Surrogate-model predictions

estimated r2SCAN+rVV10 predicts that orthorhombic ZrGe2(001) grown on rhombohedral CaGa2As2(10-14) (remark: this method failed a lab check: work of separation) has a work of separation W_sep of 1.01 J/m2.
estimated r2SCAN+rVV10 gives cubic TiRu(111) grown on hexagonal TlInS2(10-10) (remark: this method failed a lab check: work of separation) a work of separation W_sep of 2.5 J/m2.
estimated r2SCAN+rVV10 gives I4/mmm ZrAl3(101) on Cmcm YSi(010) a work of separation W_sep of 1.99 J/m2.
estimated r2SCAN+rVV10 gives rhombohedral NiS(11-20) grown on bcc W(110) a work of separation W_sep of 3.58 J/m2.
estimated r2SCAN+rVV10 gives P6/mmm HfB2(0001) on Pm-3m TaIr3(111) a work of separation W_sep of 6.02 J/m2.
estimated r2SCAN+rVV10 predicts that orthorhombic Bi2SiO5(110) grown on tetragonal SrHCl(001) has a work of separation W_sep of 0.25 J/m2.
estimated r2SCAN+rVV10 gives monoclinic SrBi2O4(100) grown on cubic ZrO2(110) a work of separation W_sep of 0.9 J/m2.
estimated r2SCAN+rVV10 predicts that P-3m1 TiSe2(0001) on Pnma GdGaO3(100) (remark: this method failed a lab check: work of separation) has a work of separation W_sep of 0.53 J/m2.
estimated r2SCAN+rVV10 predicts that cubic MgPd(110) grown on fcc Pt(110) has a work of separation W_sep of 3.59 J/m2.
estimated r2SCAN+rVV10 predicts that orthorhombic Nb2B3(010) grown on zinc-blende AlSb(110) (remark: this method failed a lab check: work of separation) has a work of separation W_sep of 2.71 J/m2.
estimated r2SCAN+rVV10 gives Pmmn Ag3Sn(100) on P63/mmc Ru(0001) a work of separation W_sep of 2.94 J/m2.
estimated r2SCAN+rVV10 predicts that η′-Cu6Sn5(001) grown on B2 PrMg(110) has a work of separation W_sep of 2.21 J/m2.
estimated r2SCAN+rVV10 gives rhombohedral RbTmS2(0001) grown on hexagonal BeO(10-10) a work of separation W_sep of 0.23 J/m2.
estimated r2SCAN+rVV10 gives orthorhombic ThS2(001) grown on tetragonal K2UO4(001) a work of separation W_sep of 0.7 J/m2.
estimated r2SCAN+rVV10 predicts that P63mc CdSe(11-20) on I222 Ag2BaSnS4(001) has a work of separation W_sep of 0.7 J/m2.
estimated r2SCAN+rVV10 predicts that trigonal IrGe4(0001) grown on tetragonal CoPt(101) has a work of separation W_sep of 2.93 J/m2.
estimated r2SCAN+rVV10 predicts that R-3 CaSnO3(10-14) on Pnma PrScO3(100) has a work of separation W_sep of 2.17 J/m2.
estimated r2SCAN+rVV10 gives P-3m1 Ni2In3(10-10) on P63/mmc PtSb(10-10) a work of separation W_sep of 2.46 J/m2.
estimated r2SCAN+rVV10 predicts that α-V3S(110) grown on tetragonal Nb3B2(110) has a work of separation W_sep of 4.18 J/m2.
estimated r2SCAN+rVV10 predicts that layered LiNbO2(0001) grown on cubic YN(100) has a work of separation W_sep of 0.88 J/m2.
estimated r2SCAN+rVV10 gives trigonal HfS2(0001) grown on orthorhombic RuAs2(010) a work of separation W_sep of 0.36 J/m2.
estimated r2SCAN+rVV10 predicts that Pm-3m NdCd(100) on P63mc MgTe(10-10) (remark: this method failed a lab check: work of separation) has a work of separation W_sep of 1.08 J/m2.
estimated r2SCAN+rVV10 gives tetragonal Ti4O5(001) grown on tetragonal CaO2(001) (remark: this method failed a lab check: work of separation) a work of separation W_sep of 5.8 J/m2.
estimated r2SCAN+rVV10 predicts that Cmce Ga(100) on Fm-3m Cu(111) has a work of separation W_sep of 2.53 J/m2.